Task: estimate the ML-r²SCAN+rVV10 result for a R-3m RbLaO2 (10-14)/Fm-3m rubidium hydride (100) junction (remark: this method failed a lab check).
Answer: work of separation 0.39 J/m^2

Task: estimate the ML-r²SCAN+rVV10 result for a (110)-oriented CdGeP2 surface (I-42d).
Answer: ionization potential 5.58 eV

Q: What does ML-r²SCAN+rVV10 give for the cesium copper zinc selenide CsCuZnSe2 (Cmme)?
A: The predicted band-gap energy is 2.22 eV.

Task: estimate the ML-r²SCAN and PBEsol+U result for MnSb2S4 (Pnma).
Answer: static εr 37.0

Q: What does ML-r2SCAN meta-GGA give for MgSb2S4 (Pnma)?
A: The compression modulus is 30.3 GPa.

Q: What does ML-HSE06 with spin-orbit coupling where it matters, over all directions give for the calcium gallium oxide Ca2Ga2O5 (Pnma)?
A: The conduction-band effective mass is 0.39 m_0.

Q: What does ML-r²SCAN+rVV10 give for amorphous Ta53Ca41Sr6 oxynitride with 32% N (remark: a learned potential made the glass)?
A: The mass density (ρ) is 6.37 g/cm3.

Q: What does ML-r²SCAN+rVV10 give for Ba8ZrMn2PdAu4 (P1)?
A: The compression modulus is 23.9 GPa.

Task: estimate the ML-r²SCAN+rVV10 with HSE06 band edges result for the cobalt disilicide (111)/1L-α-In2Se3 (octahedral indium down) contact (remark: this method failed a lab check).
Answer: Schottky barrier to the conduction band -0.38 eV

Q: What does ML-r²SCANh give for CaGeTe2 (Pm)?
A: The E_form is -0.99 eV per atom.

Task: estimate the ML-r²SCAN+U result for Bi8W4Te2O29 (P1).
Answer: predicted band-gap energy 2.17 eV

Q: What does ML-r²SCAN+rVV10 and HSE06 give for C10H8Cl2MnN2 (Pban)?
A: The optical dielectric constant is 3.05.

Q: What does ML-r²SCAN+rVV10 with HSE06 band edges give for Pnma YScO3(001) on P2/c ScNbO4(110)?
A: The VBM of YScO3 relative to ScNbO4 is 0.72 eV.

Q: What does ML-r2SCAN meta-GGA give for intermetallic AuTaPdRu (P4mm)?
A: The predicted band-gap energy is 0.00 eV.

Task: estimate the ML-r²SCAN+U result for a (11-24)-oriented LaCrSeO6 surface (P-31c).
Answer: ionization potential 5.31 eV

Task: estimate the ML-r²SCAN+rVV10 result for Zr4VMo12SbO48 (P3).
Answer: modulus of rigidity 21.5 GPa